Estimated by a model fitted to DFT

Task: estimate the ML-estimated HSE06 result for a nearest-neighbor pair of Zn at an Y site and a Sr_Y substitution in cubic Y2O3 (remark: shallow levels aren't counted).
Answer: ε(+1/0) − E_V 0.63 eV

Task: estimate the surrogate DFT-HSE06 result for Na in an interstitial position adjacent to vanadium in an interstitial position in 4H-CSi (remark: shallow levels aren't counted).
Answer: (+4/+3) thermodynamic transition level above the valence band edge 0.11 eV

Q: What does estimated HSE06 give for Lu at a site normally held by Si with one Zn atom in place of a host Si atom as its nearest neighbour in β-Si3N4 (remark: shallow levels aren't counted)?
A: The thermodynamic -1/-2 level above the valence band is 1.52 eV.

Q: What does estimated HSE06 give for substitutional Ca on the In sublattice next to a Ga atom occupying a P site in zinc-blende InP (F-43m) (remark: shallow levels aren't counted)?
A: The thermodynamic charge transition level (0/-1) from the valence band is 1 eV.